Estimates, from a fitted model

Each compound, then its ML-estimated thermal conductivity λ [W m⁻¹ K⁻¹]
SnTe2 (P-3m1): 1.72
Nd0.54Y0.46: 11.0
Na4SrP2: 2.10
K2Li3Bi2BS7: 0.67
NaEuFe4P4: 4.26
KPS2: 1.75
Mn3Ge2Te6: 1.60
V4Cu3Si3Sb3O9: 3.06
KEu3Cl7: 1.06
AgKI2: 0.409
Dy3Y2Sb5: 11.1
Na2ZrTeO6: 3.73
Pt0.04As0.96 (R-3m, rhombohedral): 3.04
Na2YSmF8: 3.13
Ba2H3Cl: 2.19
NbP4: 8.4